Surrogate-model predictions for materials that may not exist.

F5Mn4Tc [I4/m, #87]
functional: ML-r²SCAN
energy separation to the next conduction band: 1.37 eV